* YB4(100) [P4/mbm] on top of MoS2(0001) [P63/mmc]: ML-r2SCAN+rVV10 with HSE06 band edges (remark: this method failed a lab check) Schottky barrier Φn 0.49 eV
* amorphous Bi2O3–SiO2–HfO2 (31.6 mol% Bi2O3, 48.7 mol% SiO2, 19.7 mol% HfO2): ML-r2SCAN+rVV10 (remark: a learned potential made the glass) energy of formation -2.39 eV/atom